Estimated by a model fitted to DFT

Compound	Method	Remark	Work of separation [J/m²]
Pd(110) on a BaSe₃(100) substrate	ML-predicted r2SCAN+rVV10	this method failed a lab check: work of separation	2.3
BaH₂(001) on a SrO₂(001) substrate	ML-predicted r2SCAN+rVV10	-	0.6
ZrW₂(100) on a BeTe(100) substrate	ML-predicted r2SCAN+rVV10	this method failed a lab check: work of separation	3
Sc₅Ge₃(0001) on a Ga₂Te₅(100) substrate	ML-predicted r2SCAN+rVV10	this method failed a lab check: work of separation	2.5
Co₂MnSi(110) on a MgAl₂C₂(101̄1) substrate	ML-predicted r2SCAN+rVV10	this method failed a lab check: work of separation	1.8
AuSn(101̄0) on a Ni(100) substrate	ML-predicted r2SCAN+rVV10	-	2.7
Pm-3m LuPd(111) on P-3m1 PtTe2(0001)	ML-predicted r2SCAN+rVV10	-	1.8
C49-type HfSi₂(111) with a Cu₃Au(111) overlayer	ML-predicted r2SCAN+rVV10	this method has passed no lab check, and failed one on pairs that react	2.7
Pb(111) on PbF2(110) (fluorite structure)	ML-predicted r2SCAN+rVV10	this method failed a lab check: a work of adhesion's change between two substrates	0.3
NiSi(001) on a ZnSnF₆(011̄2) substrate	ML-predicted r2SCAN+rVV10	this method failed a lab check: work of separation	0.8
Pm-3m TiRe(110) on Pnma LaCrO3(100)	ML-predicted r2SCAN+rVV10	this method failed a lab check: work of separation	3.2
NiSb(101̄0) on a HfSi(001) substrate	ML-predicted r2SCAN+rVV10	-	1.8
P63/mmc Pt2B(0001) on P42/mnm MoO2(001)	ML-predicted r2SCAN+rVV10	-	1.9
I4/mcm Pt3Ge(112) on R-3c LaAlO3(10-14)	ML-predicted r2SCAN+rVV10	this method failed a lab check: work of separation	1.5
Ti₃O(0001) on a LaB₆(111) substrate	ML-predicted r2SCAN+rVV10	-	4
C2/m TaTe2(20-1) on I4/mcm W5Si3(100)	ML-predicted r2SCAN+rVV10	-	1.3